(0 1 1)-oriented monoclinic Pd₂InBi surface (P2₁/c, no. 14) by ML-r²SCAN -> surface energy σ 0.83 J/m²
(1 3 1)-oriented orthorhombic Ag₂BeSiTe₄ surface (Aea2, no. 41) by ML-r²SCAN -> surface energy σ 0.30 J/m²
(1 3 1)-oriented orthorhombic Fe₁₄NiIr surface (Cmmm, no. 65) by ML-GGA-PBEsol -> surface energy σ 2.81 J/m²
(3 1 1)-oriented cubic TiMg₂Be surface (Fm3̄m, no. 225) by ML-r²SCAN -> surface energy σ 1.11 J/m²
(2 1 0)-oriented tetragonal Ni₁₂CuGe₃ surface (P4/mmm, no. 123) by ML-r²SCAN -> surface energy σ 2.08 J/m²
BaAu2SnTe4 (P-421c), (212) surface by ML-r2SCAN+rVV10 -> surface energy σ 0.37 J/m²
(1 1 1)-oriented tetragonal Nb₃Cu₇ surface (P4/mmm, no. 123) by ML-r²SCAN -> surface energy σ 2.01 J/m²
(1 0 0)-oriented monoclinic SrRu₃RhNi₄ surface (P2, no. 3) by ML-r²SCAN -> surface energy σ 1.58 J/m²
(1 0 3)-oriented tetragonal SrYAl₂ surface (P4/mmm, no. 123) by ML-r2SCAN+rVV10 -> surface energy σ 1.01 J/m²
(011̄2)-oriented rhombohedral Sc₄TaO₃ surface (R3̄m, no. 166) by ML-r²SCAN -> surface energy σ 1.35 J/m²
(1 0 1)-oriented tetragonal HoNbGe surface (P4/nmm, no. 129) by ML-LDA -> surface energy σ 2.03 J/m²
Pt3P4 (R-3m), (10-11) surface by ML-RPBE -> surface energy σ 0.83 J/m²
(1 1 1̄)-oriented monoclinic OsSbTe surface (P2₁/c, no. 14) by ML-r2SCAN+rVV10 -> surface energy σ 1.44 J/m²
(0 1 2)-oriented monoclinic YAuRu₂O₆ surface (P2₁/c, no. 14) by ML-GGA-PBEsol -> surface energy σ 1.19 J/m²
(0001)-oriented trigonal Zr₃Si₂In surface (P3̄m1, no. 164) by ML-r²SCAN -> surface energy σ 1.44 J/m²
(0001)-oriented hexagonal V₃ZnC₂ surface (P6₃/mmc, no. 194) by ML-r²SCAN -> surface energy σ 2.05 J/m²
(0 1 0)-oriented orthorhombic CsAuO₂ surface (Pmmm, no. 47) by ML-r2SCAN+rVV10 -> surface energy σ 0.39 J/m²
FeIn2Te4 (I-42m), (103) surface by ML-r2SCAN+rVV10 -> surface energy σ 0.47 J/m²
(0 0 1)-oriented tetragonal BaZr₂GaSi₂ surface (P4/nmm, no. 129) by ML-r²SCAN -> surface energy σ 0.27 J/m²
(112̄0)-oriented rhombohedral PSe surface (R3m, no. 160) by ML-r²SCAN -> surface energy σ 0.16 J/m²
(0 1 2)-oriented orthorhombic CsVO₂Cl₂ surface (Pnma, no. 62) by ML-r2SCAN+rVV10 -> surface energy σ 0.21 J/m²
(1 0 2)-oriented monoclinic MoSn₃As₆ surface (P2₁, no. 4) by ML-r2SCAN+rVV10 -> surface energy σ 0.63 J/m²
(0 6 1)-oriented orthorhombic YInS₃ surface (Cmcm, no. 63) by ML-r2SCAN+rVV10 -> surface energy σ 0.70 J/m²
(0 0 1)-oriented orthorhombic MnCo₁₈Si₃Sn₃Pt₆ surface (C222, no. 21) by ML-r²SCAN -> surface energy σ 1.50 J/m²
(0001)-oriented hexagonal Ti₅PbC₄ surface (P6₃/mmc, no. 194) by ML-r²SCAN -> surface energy σ 1.36 J/m²
(1 0 1)-oriented orthorhombic Y₄ZnTe surface (Pnma, no. 62) by ML-r2SCAN+rVV10 -> surface energy σ 1.08 J/m²
(0 0 1)-oriented orthorhombic LaSi₂P₆ surface (Cmc2₁, no. 36) by ML-r²SCAN -> surface energy σ 0.71 J/m²
Ga2Al4O9 (P-3c1), (10-10) surface by ML-r²SCAN -> surface energy σ 1.94 J/m²
(0001)-oriented hexagonal PMoN₂ surface (P6̄m2, no. 187) by ML-r²SCAN -> surface energy σ 0.74 J/m²
(1 5 0)-oriented orthorhombic Ag₂SiTe₃ surface (Cmc2₁, no. 36) by ML-r2SCAN+rVV10 -> surface energy σ 0.35 J/m²
(21̄1̄2)-oriented trigonal Li₂SnTeO₆ surface (P3̄1c, no. 163) by ML-r²SCAN -> surface energy σ 1.02 J/m²
BaSrVS4 (P21/m), (100) surface by ML-r2SCAN+rVV10 -> surface energy σ 0.49 J/m²